Surrogate-model predictions for possibly hypothetical materials (not calculations).

[ML-DFT (PBEsol)] orthorhombic Mg3PtIn [Pmmn]: bulk resistivity at room temperature = 11 μΩ-cm
[ML-r2SCAN meta-GGA] monoclinic Ba5Pt2 [C2/c]: bulk resistivity at room temperature = 137 μΩ-cm
[ML-r2SCAN meta-GGA] tetragonal Mo2C [I41/amd]: bulk resistivity at room temperature = 34 μΩ-cm
[ML-r2SCAN meta-GGA] orthorhombic Pd7H5 [Immm]: bulk resistivity at room temperature = 13 μΩ-cm
[ML-r2SCAN meta-GGA] Ta2B8Pt3Rh3 [P-6]: bulk resistivity at room temperature = 55 μΩ-cm
[ML-r2SCAN meta-GGA] orthorhombic La2CoC [Immm]: bulk resistivity at room temperature = 41 μΩ-cm
[ML-r2SCAN meta-GGA] HoLuB4 [Cmmm]: bulk resistivity at room temperature = 15 μΩ-cm
[ML-DFT (PBEsol)] orthorhombic Zr3PtS [Cmm2]: bulk resistivity at room temperature = 85 μΩ-cm
[ML-r2SCAN meta-GGA] tetragonal ZrIrIn5 [P4/mmm]: bulk resistivity at room temperature = 20 μΩ-cm
[ML-r2SCAN meta-GGA] hexagonal Ca7AmIn7Fe2 [P63/mmc]: bulk resistivity at room temperature = 103 μΩ-cm
[ML-r2SCAN meta-GGA] hexagonal Zr3Ta2Sn3 [P63/mcm]: bulk resistivity at room temperature = 80 μΩ-cm
[ML-r2SCAN meta-GGA] tetragonal Ir3Si [I4/mcm]: bulk resistivity at room temperature = 80 μΩ-cm
[ML-PBEsol + spin-orbit coupling] tetragonal Sr2Cu3ZnAs4 [P-4m2]: bulk resistivity at room temperature = 21 μΩ-cm
[ML-r2SCAN meta-GGA] trigonal Hf6MnNi6Pd5 [P-3m1]: bulk resistivity at room temperature = 46 μΩ-cm
[ML-r2SCAN meta-GGA] tetragonal TiAl5RuPtRh2 [P4/mmm]: bulk resistivity at room temperature = 13 μΩ-cm
[ML-r2SCAN meta-GGA] monoclinic KCr2Te4 [P21/m]: bulk resistivity at room temperature = 117 μΩ-cm
[ML-r2SCAN meta-GGA] hexagonal Zr5CSb3 [P63/mcm]: bulk resistivity at room temperature = 138 μΩ-cm
[ML-DFT (PBEsol)] hexagonal Hf15MoC16 [P63/mmc]: bulk resistivity at room temperature = 34 μΩ-cm
[ML-r2SCAN meta-GGA] cubic NbPt3 [Pm-3m]: bulk resistivity at room temperature = 36 μΩ-cm
[ML-r2SCAN meta-GGA] trigonal Ti12Si3Ge [P-3m1]: bulk resistivity at room temperature = 125 μΩ-cm
[ML-r2SCAN meta-GGA] monoclinic Sc2RhGe2 [C2/m]: bulk resistivity at room temperature = 66 μΩ-cm
[ML-r2SCAN meta-GGA] Nb2V12Ge3C12N4 [I4mm]: bulk resistivity at room temperature = 49 μΩ-cm
[ML-DFT (PBEsol)] orthorhombic PdZn2In [Cmcm]: bulk resistivity at room temperature = 11 μΩ-cm
[ML-r2SCAN meta-GGA] SmTaB4 [I4mm]: bulk resistivity at room temperature = 13 μΩ-cm
[ML-r2SCAN meta-GGA] cubic InPtSe [P213]: bulk resistivity at room temperature = 66 μΩ-cm
[ML-DFT (PBEsol)] NpTe [Fm-3m]: bulk resistivity at room temperature = 22 μΩ-cm
[ML-r2SCAN meta-GGA] orthorhombic SrCa2Si2Ge2 [Immm]: bulk resistivity at room temperature = 45 μΩ-cm
[ML-r2SCAN meta-GGA] rhombohedral TiCu7Ni2Pd4Au2 [R3m]: bulk resistivity at room temperature = 12 μΩ-cm
[ML-r2SCAN meta-GGA] hexagonal Y16Al24CuNi7 [P63/mmc]: bulk resistivity at room temperature = 74 μΩ-cm
[ML-r2SCAN meta-GGA] hexagonal Nb4AlC3 [P63/mmc]: bulk resistivity at room temperature = 40 μΩ-cm
[ML-r2SCAN meta-GGA] tetragonal Ba2NbO4 [I4/mmm]: bulk resistivity at room temperature = 39 μΩ-cm
[ML-DFT (PBEsol)] tetragonal Y8CAs4S3 [I4/mmm]: bulk resistivity at room temperature = 22 μΩ-cm